Estimates for ideal, clean interfaces

{"compound": "hexagonal WN(101̄0)/cubic Cu(110) stack", "method": "ML-r2SCAN+rVV10", "work of separation [J/m2]": 2.01}